ML estimates for materials that may not exist.

Task: estimate the ML-r²SCAN with HSE06 band edges result for the Tm vacancy in rhombohedral Rb1 S2 Tm1 [R$\bar{3}$m] (in the growth that favours it most) (remark: further charges may be stable).
Answer: formation energy (charge -1, Fermi level at VBM) 4.5 eV

Task: estimate the ML-r²SCAN+rVV10 with HSE06 band edges result for substitutional Ni on the Mo site in hexagonal Mo1 Te2 [P6$_{3}$/mmc] (in the growth that favours it most) (remark: further charges may be stable).
Answer: formation energy (charge -1, Fermi level at VBM) 2.8 eV

Q: What does ML-r²SCAN with HSE06 band edges give for Cl on O's site in CaSi2O5 [P-1] (in the growth that favours it most) (remark: further charges may be stable)?
A: The formation energy (charge -1, Fermi level at VBM) is 9.0 eV.

Task: estimate the ML-r²SCAN with HSE06 band edges result for substitutional P on the Si site in tetragonal O8 Si1 Zr3 [I$\bar{4}$2m] (in the growth that favours it most) (remark: further charges may be stable).
Answer: formation energy (charge -1, Fermi level at VBM) 6.5 eV

Task: estimate the ML-r²SCAN with HSE06 band edges result for substitutional N on the S site in tetragonal P2 S6 Ti1 [P4$_{2}$/m] (in the growth that favours it most) (remark: further charges may be stable).
Answer: formation energy (charge -1, Fermi level at VBM) 2.7 eV

Q: What does ML-r²SCAN with HSE06 band edges give for substitutional Cl on the O site in monoclinic Bi1 Lu1 O3 [C2/c] (in the growth that favours it most) (remark: further charges may be stable)?
A: The formation energy (charge -1, Fermi level at VBM) is 6.2 eV.

Task: estimate the ML-r²SCAN+rVV10 with HSE06 band edges result for substitutional Nb on the In site in tetragonal ordered In$_{0.5}$Al$_{0.5}$As [P$\bar{4}$m2] (in the growth that favours it most) (remark: further charges may be stable).
Answer: formation energy (charge -1, Fermi level at VBM) 3.6 eV

Task: estimate the ML-r²SCAN+rVV10 with HSE06 band edges result for a H interstitial defect in monoclinic Cu2 Ga2 S1 Te3 [C2] (in the growth that favours it most) (remark: further charges may be stable).
Answer: formation energy (charge -1, Fermi level at VBM) 2.5 eV

Task: estimate the ML-r²SCAN with HSE06 band edges result for a H interstitial defect in tetragonal C1 N2 Zn1 [I$\bar{4}$2d] (in the growth that favours it most) (remark: further charges may be stable).
Answer: formation energy (charge -1, Fermi level at VBM) 4.6 eV

Q: What does ML-r²SCAN with HSE06 band edges give for substitutional Gd on the Ga site in monoclinic Bi3 Ga5 S12 [C2/m] (in the growth that favours it most) (remark: further charges may be stable)?
A: The formation energy (charge -1, Fermi level at VBM) is 3.6 eV.

Q: What does ML-r²SCAN+rVV10 with HSE06 band edges give for substitutional B on the Se site in monoclinic ordered GeSe$_{0.5}$S$_{0.5}$ [P2$_{1}$/m] (in the growth that favours it most) (remark: further charges may be stable)?
A: The formation energy (charge -1, Fermi level at VBM) is 2.4 eV.

Task: estimate the ML-r²SCAN with HSE06 band edges result for substitutional Sb on the Te site in monoclinic Bi2 O11 Te4 [P2$_{1}$/c] (in the growth that favours it most) (remark: further charges may be stable).
Answer: formation energy (charge -1, Fermi level at VBM) 2.7 eV

Task: estimate the ML-r²SCAN+rVV10 with HSE06 band edges result for substitutional Y on the Mg site in hexagonal Mg1 Te1 [P6$_{3}$/mmc] (in the growth that favours it most) (remark: further charges may be stable).
Answer: formation energy (charge -1, Fermi level at VBM) 2.8 eV

Task: estimate the ML-r²SCAN with HSE06 band edges result for substitutional Zn on the Cu site in tetragonal Ag1 Cu2 P1 Se4 [I$\bar{4}$2m] (in the growth that favours it most) (remark: further charges may be stable).
Answer: formation energy (charge -1, Fermi level at VBM) 2.9 eV

Task: estimate the ML-r²SCAN with HSE06 band edges result for substitutional In on the Zr site in monoclinic O2 Zr1 [P2$_{1}$/c] (in the growth that favours it most) (remark: further charges may be stable).
Answer: formation energy (charge -1, Fermi level at VBM) 2.9 eV

Q: What does ML-r²SCAN with HSE06 band edges give for substitutional La on the Sb site in orthorhombic Sb1 Zn1 [Pbca] (in the growth that favours it most) (remark: further charges may be stable)?
A: The formation energy (charge -1, Fermi level at VBM) is 2.9 eV.